Surrogate-model predictions

Crystal & Symmetry & System & Method & Remark & Result \\
\hline
cubic diamond (carbon) & - & Al–Ga complex (AlC–GaC) & estimated DFT-HSE06 & - & pair binding energy for Al_C′ + Ga_C^× ⇌ (Al_C–Ga_C)′ (positive means attraction) 0.19 eV \\
baddeleyite (zirconium(IV) oxide) & - & C–Mn complex (C_O–Mn_i) & ML-estimated DFT-HSE06 & - & pair binding energy for EF = Ev + Eg/2 (positive means attraction) 0.95 eV \\
GaN (gallium mononitride) & - & Se–Ti complex (SeN–TiGa) & ML-DFT-HSE06 & shallow levels aren't counted & trap depth Ec − Et (+2/+1) 1.14 eV \\
GaP (gallium monophosphide) & - & Hf–vacancy complex (HfGa–VP) & ML-DFT-HSE06 & shallow levels aren't counted & trap level Et − Ev (0/-1) 1.49 eV \\
α-aluminum(III) oxide & R-3c, #167 & La–Si complex (LaAl–SiO) & ML-DFT-HSE06 & - & pair binding energy for La_Al^× + Si_O′ ⇌ (La_Al–Si_O)′ (positive means attraction) 0.64 eV \\
HfZrO4 (hafnium zirconate) & Pc, #7 & Mg–Ta complex (MgZr–TaHf), long-range-ordered alloy & ML-estimated DFT-HSE06 & - & pair binding energy for Mg_Zr′′ + Ta_Hf′ ⇌ (Mg_Zr–Ta_Hf)′′′ (positive means attraction) -0.16 eV \\
CaF2 & Fm-3m & Co migration by the interstitial mechanism, fluorite-type, charge 0 & ML-estimated DFT-r2SCAN & - & migration barrier 0.97 eV \\
4H-carborundum & - & O–Ni complex (O_C–Ni_i) & surrogate DFT-HSE06 & - & pair binding energy for EF = Ev + Eg/2 (positive means attraction) 0.66 eV \\
wurtzite ZnO & P63mc & Li on Zn's site next to interstitial N & surrogate DFT-HSE06 & - & pair binding energy for EF = Ev + Eg/2 (positive means attraction) 1.15 eV \\
Si (elemental silicon) & - & Se–Li complex (Se_Si–Li_i) & ML-DFT-HSE06 & - & pair binding energy for Se_Si^× + Li_i^• ⇌ (Se_Si–Li_i)^• (positive means attraction) 0.49 eV \\
bixbyite diindium trioxide & Ia-3, #206 & Fe–In complex (FeIn–InO) & estimated DFT-HSE06 & - & pair binding energy for Fermi level at the host's own trapped hole's level (positive means attraction) 1.03 eV \\
alpha-quartz SiO2 & P3221 & Al on Si's site next to Te on O's site & ML-estimated DFT-HSE06 & shallow levels aren't counted & trap depth Ec − Et (0/-1) 4.24 eV \\
GaSb (gallium(III) antimonide) & - & La–Na complex (La_Ga–Na_i) & ML-estimated DFT-HSE06 & - & pair binding energy for p-type limit, EF = Ev (positive means attraction) 0.15 eV \\
baddeleyite-type hafnium(IV) oxide & - & Lu–Sn complex (LuHf–SnHf) & ML-DFT-HSE06 & - & pair binding energy for Lu_Hf^• + Sn_Hf^× ⇌ (Lu_Hf–Sn_Hf)^• (positive means attraction) 0.16 eV \\
Ge (germanium) & - & O–Cr complex (O_Ge–Cr_i) & ML-DFT-HSE06 & - & pair binding energy for O_Ge^× + Cr_i^• ⇌ (O_Ge–Cr_i)^• (positive means attraction) 1.6 eV \\
A-type lanthanum sesquioxide & - & As–Ca complex (AsLa–CaLa) & ML-DFT-HSE06 & - & pair binding energy for As_La^•• + Ca_La′ ⇌ (As_La–Ca_La)^• (positive means attraction) 0.45 eV \\
InGaZnO4 (indium gallium zinc oxide) & P2/m, #10 & Ag–K complex (AgIn–KGa), long-range-ordered alloy & ML-DFT-HSE06 & - & pair binding energy for Ag_In′′ + K_Ga′′ ⇌ (Ag_In–K_Ga)′′′′ (positive means attraction) -1.07 eV \\
zinc-blende InP & F-43m & Ag on In's site next to Mg on In's site & ML-predicted DFT-HSE06 & shallow levels aren't counted & trap level Et − Ev (0/-1) 0.12 eV \\
zinc-blende boron nitride & - & Ba–Ga complex (BaB–GaN) & estimated DFT-HSE06 & shallow levels aren't counted & trap level Et − Ev (-2/-3) 5.09 eV \\
AlAs (aluminium arsenide) & - & vacancy–Cu complex (v_As–Cu_i) & ML-DFT-HSE06 & shallow levels aren't counted & trap level Et − Ev (0/-1) 1.9 eV \\
WSe2 (tungsten(IV) selenide) & P63/mmc, #194 & Br interstitial migration, bulk 2H, charge state +1 & ML-estimated DFT-r2SCAN & - & migration barrier 0.96 eV \\
AlN (aluminium nitride) & - & Be–C complex (BeAl–CAl) & surrogate DFT-HSE06 & - & pair binding energy for Be_Al^× + C_Al^• ⇌ (Be_Al–C_Al)^• (positive means attraction) 0.85 eV \\
LaAlO3 (lanthanum aluminium oxide) & R-3c, #167 & Sn interstitial migration, rhombohedral, charge state 0 & estimated DFT-r2SCAN & - & migration barrier 1 eV \\
rutile tin(IV) oxide & - & Li–Mg complex (LiSn–MgSn) & ML-predicted DFT-HSE06 & shallow levels aren't counted & trap depth Ec − Et (0/-1) 1.83 eV \\